Surrogate-model predictions

Task: estimate the ML-r²SCAN+rVV10 result for a tetragonal Zr5Te4 (100)/tetragonal MnIr (112) stack.
Answer: interfacial work of separation 2.2 J m-2

Task: estimate the ML-r²SCAN+rVV10 result for a monoclinic Cu2GeS3 (010)/fluorite CaF2 (110) stack.
Answer: interfacial work of separation 0.8 J m-2

Q: What does ML-r²SCAN+rVV10 give for P63/mmc Lu(0001) on Fm-3m BaF2(110) (remark: this method failed a lab check: work of separation)?
A: The interfacial work of separation is 1 J m-2.

Task: estimate the ML-r²SCAN+rVV10 result for a CsCl-type LiTl (110)/tetragonal ZnCN2 (110) stack (remark: this method failed a lab check: work of separation).
Answer: interfacial work of separation 0.9 J m-2

Q: What does ML-r²SCAN+rVV10 give for a rock-salt LiI (100)/α-CdP2 (100) stack?
A: The interfacial work of separation is 0.3 J m-2.

Task: estimate the ML-r²SCAN+rVV10 result for P21/m ZrSe3(001) on Pm-3m SrTiO3(100).
Answer: interfacial work of separation 0.5 J m-2

Task: estimate the ML-r²SCAN+rVV10 result for a cubic YMg (100)/NaCl-type ThGe (100) stack.
Answer: interfacial work of separation 2 J m-2

Q: What does ML-r²SCAN+rVV10 give for a C15 YNi2 (110)/monoclinic Ta6S (001) stack?
A: The interfacial work of separation is 4.3 J m-2.

Task: estimate the ML-r²SCAN+rVV10 result for an orthorhombic CoB (110)/CrB-type NiB (010) stack.
Answer: interfacial work of separation 4 J m-2

Q: What does ML-r²SCAN+rVV10 give for an orthorhombic CaAg (010)/B2 ErMg (100) stack?
A: The interfacial work of separation is 1.4 J m-2.

Task: estimate the ML-r²SCAN+rVV10 result for a hexagonal PtSb (10-10)/hexagonal MoN (10-11) stack.
Answer: interfacial work of separation 1.8 J m-2

Q: What does ML-r²SCAN+rVV10 give for a fluorite-type NiSi2 (111)/cubic Nb3Pt (111) stack?
A: The interfacial work of separation is 4.3 J m-2.

Q: What does ML-r²SCAN+rVV10 give for Pm-3m CsAu(110) on I41/amd HfSiO4(100)?
A: The interfacial work of separation is 0.7 J m-2.

Q: What does ML-r²SCAN+rVV10 give for a hexagonal Re (0001)/PbFCl-type CaHBr (001) stack (remark: this method failed a lab check: work of separation)?
A: The interfacial work of separation is 0.3 J m-2.

Task: estimate the ML-r²SCAN+rVV10 result for the anatase-structured TiO2 (001)–Li (110) interface (remark: this method failed a lab check: a work of adhesion's change between two substrates).
Answer: interfacial work of separation 2.2 J m-2

Task: estimate the ML-r²SCAN+rVV10 result for a hexagonal NbAu2 (10-10)/rhombohedral La4Ti3O12 (01-12) stack (remark: this method failed a lab check: work of separation).
Answer: interfacial work of separation 2.2 J m-2